Neural-network predictions for real and hypothetical materials (not first-principles results):

When the (001) surface plane of V$_4$MnRu$_3$ in P4/mmm, No. 123 is calculated with ML-r²SCAN, the ΔE$_{ads}$(H$_2$O) at the r²SCAN level is -0.7 eV.